Machine-learning estimates, not calculations

wurtzite gallium nitride [P6$_3$mc, no. 186], sulfur–vacancy complex (S$_{\mathrm{N}}$–V$_{\mathrm{N}}$) / ML-estimated HSE / binding energy (positive if they attract) (S_N(+1) + v_N(-1) → S_N–v_N(0)) 1.03 eV
diamond cubic Si [Fd-3m], Au on Si's site next to Zn on Si's site / estimated HSE / binding energy (positive if they attract) (Au_Si(0) + Zn_Si(-2) → Au_Si–Zn_Si(-2)) 1.12 eV
baddeleyite-type hafnium oxide, aluminum–tellurium complex (Al$_{\mathrm{Hf}}$–Te$_{\mathrm{O}}$) / estimated HSE / binding energy (positive if they attract) (Fermi level at the conduction band's bottom) 1.37 eV
monoclinic ZrO2 [P21/c], C on Zr's site next to Ta on Zr's site / ML-estimated HSE / binding energy (positive if they attract) (C_Zr(-2) + Ta_Zr(+1) → C_Zr–Ta_Zr(-1)) 0.67 eV
3C-silicon carbide [F$\bar{4}$3m, no. 216], beryllium–chromium complex (Be$_{\mathrm{Si}}$–Cr$_{\mathrm{i}}$) / surrogate HSE / binding energy (positive if they attract) (Be_Si(-1) + Cr_i(+1) → Be_Si–Cr_i(0)) 3.19 eV
α-alumina [R$\bar{3}$c, no. 167], zinc–chlorine complex (Zn$_{\mathrm{Al}}$–Cl$_{\mathrm{i}}$) / ML-predicted HSE / binding energy (positive if they attract) (Zn_Al(-1) + Cl_i(+1) → Zn_Al–Cl_i(0)) 0.96 eV
monoclinic IGZO (InGaZnO$_4$) [P2/m, no. 10], strontium–yttrium complex (Sr$_{\mathrm{In}}$–Y$_{\mathrm{Ga}}$), an ordered alloy / estimated HSE / binding energy (positive if they attract) (Sr_In(+1) + Y_Ga(0) → Sr_In–Y_Ga(+1)) 0.15 eV
2H-molybdenum disulfide [P6$_3$/mmc, no. 194], selenium–potassium complex (Se$_{\mathrm{S}}$–K$_{\mathrm{i}}$) / ML-predicted HSE / binding energy (positive if they attract) (Se_S(0) + K_i(+1) → Se_S–K_i(+1)) -0.04 eV
quartz (silica) [P3$_2$21, no. 154], phosphorus–copper complex (P$_{\mathrm{O}}$–Cu$_{\mathrm{i}}$) / ML-predicted HSE / binding energy (positive if they attract) (P_O(-1) + Cu_i(-1) → P_O–Cu_i(-2)) 0.24 eV
β-Ga2O3 [C2/m], interstitial Fe next to interstitial Ni / estimated HSE / binding energy (positive if they attract) (Fe_i(+2) + Ni_i(+2) → Fe_i–Ni_i(+4)) -1.19 eV
zinc-blende gallium arsenide, scandium–zirconium complex (Sc$_{\mathrm{Ga}}$–Zr$_{\mathrm{Ga}}$) / surrogate HSE / binding energy (positive if they attract) (Sc_Ga(0) + Zr_Ga(+1) → Sc_Ga–Zr_Ga(+1)) 0.03 eV
wurtzite aluminum nitride, oxygen–selenium complex (O$_{\mathrm{N}}$–Se$_{\mathrm{N}}$) / surrogate HSE / binding energy (positive if they attract) (O_N(+1) + Se_N(+1) → O_N–Se_N(+2)) -0.43 eV